Predictions of a model fitted to DFT for materials that may not exist (not calculations)

Formula; Symmetry; Theory; ΔHf [eV atom⁻¹]
Y3S5; Fdd2; ML-r2SCAN; -2.2
Nb5Ge3C; I4/mcm; ML-r2SCAN; -0.6
HgKP; P63/mmc; ML-r2SCAN+rVV10; -0.4
TiNi2Si2O8; C2/m; ML-r2SCAN+U+rVV10; -2.5